A neutral S vacancy in FeAlZrS5 (Cmc21) (S-rich) was studied in ML-r²SCAN+U, where its defect formation enthalpy ΔHf equals 1.87 eV.
As4IrPd (P2/m, #10) was studied in ML-r²SCAN, where its ωp equals 3.72 eV.